Machine-learning estimates, not calculations

diamond-cubic silicon, W<sub>i</sub> migration, net charge 0 by ML-estimated r²SCAN -> migration barrier 1.95 eV